Estimates, from a fitted model

ML-estimated bandgap [electronvolts]
HgGeSe4Pb: 1.55
Li2Mg0.95Cd0.05Ge: 0.84
Cu2PbO4: 1.17
Sr2HoInSe5: 2.33
EuCu2Sn0.23Ge0.77Se4: 1.75
BaS0.2Se0.8O3: 4.76
NH4V0.5P0.5O3: 3.22
NdEuS3: 1.56